## Ca₃GeNi₂O₁₅Si₃ in P-1
ML-HSE results
estimated electronic band gap: 1.84 eV

## Be₁₃C₅N₂ in I-4m2
ML-DD-r²SCANH with spin-orbit coupling results
estimated electronic band gap: 2.50 eV

## Ba2Sr2SnAs4 in P42/nmc
ML-HSE results
estimated electronic band gap: 0.62 eV

## O₁₃P₄Tb₂ in C2/c
ML-HSE results
remark: 4f levels left out
estimated electronic band gap: 7.79 eV

## CaGeO₆Ti₂ in R3m
ML-HSE results
estimated electronic band gap: 2.93 eV

## CoMg₂O₆P in P2₁/c
ML-HSE results
estimated electronic band gap: 3.41 eV

## Ga₂O₆Pb₃ in P2
ML-HSEsol results
estimated electronic band gap: 3.42 eV

## AgGaTe₄Zn₂ in Cm
ML-HSE results
estimated electronic band gap: 0.59 eV

## Cr₄GaNaS₈ in F-43m
ML-HSE results
estimated electronic band gap: 1.88 eV

## La₂Nb₂NdS₂Te₃ in P2/m
ML-HSE results
remark: 4f levels left out
estimated electronic band gap: 0.00 eV

## Cl₇SeTi₃ in P3
ML-HSE results
estimated electronic band gap: 2.25 eV

## CeLiO₆Ti₂ in C2
ML-HSE results
estimated electronic band gap: 2.21 eV

## AsK in P2₁/c
ML-HSE results
estimated electronic band gap: 1.41 eV

## Ag₃CuO₂ in R-3m
ML-G0W0 with spin-orbit coupling results
estimated electronic band gap: 1.40 eV

## Bi₂O₂₁S₆ in P-1
ML-HSE results
estimated electronic band gap: 5.99 eV

## Br₁₂CrNiSr₂Ti in C2/m
ML-HSE results
estimated electronic band gap: 2.05 eV